Estimates for ideal, clean interfaces

{"formula": "M-LiTa3O8(110) with a ζ-Fe2N-type V2C(110) overlayer", "xc": "surrogate r²SCAN+rVV10", "remark": "this method failed a lab check: work of separation", "W_sep [J/m2]": 2.7}
{"formula": "Fm-3m Cu(111) on C2/m NbSb2(20-1)", "xc": "surrogate r²SCAN+rVV10", "W_sep [J/m2]": 2.2}
{"formula": "cubic ErSb(100) with a cubic Ir(100) overlayer", "xc": "surrogate r²SCAN+rVV10", "W_sep [J/m2]": 3.3}
{"formula": "orthorhombic AuSn4(001) with a β-Co(111) overlayer", "xc": "surrogate r²SCAN+rVV10", "W_sep [J/m2]": 2.5}
{"formula": "hexagonal PtSn(10-10) with a cubic Fe(110) overlayer", "xc": "surrogate r²SCAN+rVV10", "W_sep [J/m2]": 2.7}
{"formula": "trigonal SrMg2Sb2(0001) with a tetragonal MoO2(101) overlayer", "xc": "surrogate r²SCAN+rVV10", "remark": "this method failed a lab check: work of separation", "W_sep [J/m2]": 1.3}
{"formula": "cubic TiIr3(110) with an A15 Nb3Au(110) overlayer", "xc": "surrogate r²SCAN+rVV10", "W_sep [J/m2]": 6.5}
{"formula": "tetragonal CuGaSe2(110) with a tetragonal MoSi2(110) overlayer", "xc": "surrogate r²SCAN+rVV10", "remark": "this method failed a lab check: work of separation", "W_sep [J/m2]": 1.3}
{"formula": "tetragonal TaAs(103) with a tetragonal TaP(103) overlayer", "xc": "surrogate r²SCAN+rVV10", "W_sep [J/m2]": 2.5}
{"formula": "tetragonal TiAlN2(001) [rock salt (100)] with a cubic ScSe(100) overlayer", "xc": "surrogate r²SCAN+rVV10", "W_sep [J/m2]": 1}
{"formula": "face-centered cubic Pt(110) with a WC-type ZrTe(10-10) overlayer", "xc": "surrogate r²SCAN+rVV10", "W_sep [J/m2]": 2.3}
{"formula": "rhombohedral Ni3S2(01-12) with a hexagonal Zr(10-11) overlayer", "xc": "surrogate r²SCAN+rVV10", "W_sep [J/m2]": 4.2}
{"formula": "rhombohedral KHoS2(0001) with a chalcopyrite CaGeN2(110) overlayer", "xc": "surrogate r²SCAN+rVV10", "W_sep [J/m2]": 0.6}
{"formula": "hexagonal InN(10-10) with a loellingite FeAs2(001) overlayer", "xc": "surrogate r²SCAN+rVV10", "W_sep [J/m2]": 1.9}
{"formula": "cubic Li2Se(111) with a hexagonal Zr5Al3C(0001) overlayer", "xc": "surrogate r²SCAN+rVV10", "remark": "this method failed a lab check: work of separation", "W_sep [J/m2]": 1.1}
{"formula": "tetragonal Ta2Se(001) with an orthorhombic NiSi(001) overlayer", "xc": "surrogate r²SCAN+rVV10", "W_sep [J/m2]": 0.9}
{"formula": "rhombohedral MgTiO3(0001) with an orthorhombic RuP2(010) overlayer", "xc": "surrogate r²SCAN+rVV10", "W_sep [J/m2]": 0.5}
{"formula": "cubic PbS(100) with a rhombohedral NiS(10-11) overlayer", "xc": "surrogate r²SCAN+rVV10", "remark": "this method failed a lab check: work of separation", "W_sep [J/m2]": 0.5}
{"formula": "orthorhombic TiSi(210) with a cubic Sc3InN(110) overlayer", "xc": "surrogate r²SCAN+rVV10", "W_sep [J/m2]": 2}
{"formula": "Fm-3m LaS(100) on Fm-3m InTe(100)", "xc": "surrogate r²SCAN+rVV10", "W_sep [J/m2]": 1.2}
{"formula": "3C-Ag(100) with an orthorhombic NiGe(001) overlayer", "xc": "surrogate r²SCAN+rVV10", "W_sep [J/m2]": 2.1}
{"formula": "interface between Pd(111) and C40-structured TaSi2(0001)", "xc": "surrogate r²SCAN+rVV10", "remark": "this method has passed no lab check, and failed one on pairs that react", "W_sep [J/m2]": 4.5}
{"formula": "PbFCl-type LaSF(001) with a cubic HfN(100) overlayer", "xc": "surrogate r²SCAN+rVV10", "remark": "this method failed a lab check: work of separation", "W_sep [J/m2]": 1.1}
{"formula": "bixbyite Dy2O3(110) with a cubic YB12(110) overlayer", "xc": "surrogate r²SCAN+rVV10", "remark": "this method failed a lab check: work of separation", "W_sep [J/m2]": 2.7}
{"formula": "orthorhombic OsP2(101) with a cubic GaAs(100) overlayer", "xc": "surrogate r²SCAN+rVV10", "W_sep [J/m2]": 2}
{"formula": "body-centered cubic Na(110) with a tetragonal YSi2(103) overlayer", "xc": "surrogate r²SCAN+rVV10", "W_sep [J/m2]": 1}
{"formula": "body-centered cubic Ra(100) with a CsCl-type VTc(100) overlayer", "xc": "surrogate r²SCAN+rVV10", "W_sep [J/m2]": 1.6}
{"formula": "ε-ZnO2H2(001) with a rhombohedral Al2O3(01-12) overlayer", "xc": "surrogate r²SCAN+rVV10", "W_sep [J/m2]": 2.2}
{"formula": "orthorhombic ZrSi(010) with a CsCl-type ErMg(111) overlayer", "xc": "surrogate r²SCAN+rVV10", "W_sep [J/m2]": 2.6}
{"formula": "cubic NbRuSb(110) with an orthorhombic Nb2B3(010) overlayer", "xc": "surrogate r²SCAN+rVV10", "remark": "this method failed a lab check: work of separation", "W_sep [J/m2]": 3.6}
{"formula": "monoclinic Nb6C5(11-1) with an orthorhombic Ag3Sn(100) overlayer", "xc": "surrogate r²SCAN+rVV10", "W_sep [J/m2]": 2.7}
{"formula": "cubic FeNi3(110) with a cubic LaPd3(110) overlayer", "xc": "surrogate r²SCAN+rVV10", "W_sep [J/m2]": 3.5}